# Learned estimates of DFT results for known or invented materials (not calculations)

ML-r2SCAN gives HfSi3Ni6P3 (P2/m) an unscreened plasma frequency of 3.39 eV.